crystal	theory	remark	result
amorphous SiO2-TiO2 (molar ratio 68:32)	ML-r²SCAN with HSE06's shift	a learned potential made the glass; this method failed a lab check	predicted Tauc gap energy ET 4.80 eV
W2B on InP(001)	ML-r²SCAN with HSE06 band edges	this method failed a lab check	n-type SBH 0.36 eV